Approximate values from a learned model (not first-principles results).

Ba₆Ca₂Zn₃Ni₄O₁₈ [C2/c] / ML-r2SCAN+U / mean phonon frequency 295 cm-1
BaCdGa₄O₈ [P1̄] / ML-r2SCAN / mean phonon frequency 339 cm-1